Learned estimates of DFT results for known or invented materials

We ran ML-r2SCAN meta-GGA on a Hf3Ge2/Si(100) Schottky junction, with As segregated at the interface and found that its interfacial energy per unit area (γ_int) is 0.7 J/m².